These calculated values have been blurred a little, so none is exact.

The approximate r²SCAN prediction for the 3D migration barrier of Tiᵢ diffusion in zinc blende GaAs (1+ charge state, unpaired electrons: 3) is about 1.8 eV.
Within approximate r²SCAN, the 3D migration barrier for migration of the Zr_Ta–V_Ta pair in WC-type TaN comes to 3.95 eV.
If you need the (0 0 1) in-plane migration barrier for migration of the Fe_Y–V_Y pair in rhombohedral YOF (3- charge state, unpaired electrons: 5), approximate HSE06 gives 3.0 eV.
The approximate r²SCAN number for the 3D migration barrier of migration of the Cr_Al–V_Al pair in fcc Al (remark: The lowest form has the vacancy as far from the guest as the definition allows, so they may repel, and be kept together only by the definition) is 1.27 eV.
